Estimates for ideal, clean interfaces

surrogate r2SCAN+rVV10 run on Pm-3m BaNbO3 (100) on I41/amd HfSiO4 (110) (remark: this method failed a lab check: work of separation) finished: work per unit area to separate the interface into two free surfaces = 1.1 J/m2
surrogate r2SCAN+rVV10 run on P63/mmc PtSn(10-10) on Fddd BaAu2P4(001) (remark: this method failed a lab check: work of separation) finished: work per unit area to separate the interface into two free surfaces = 1.4 J/m2
surrogate r2SCAN+rVV10 run on W-terminated WC (0001)–CuAu (101) interface (remark: this method has passed no lab check, and failed one on pairs that react) finished: reversible work per unit area to separate the interface into two free surfaces = 3.9 J/m2
surrogate r2SCAN+rVV10 run on Im-3m Ta (110) on Cmcm ZrSi2 (021) finished: work per unit area to separate the interface into two free surfaces = 3.8 J/m2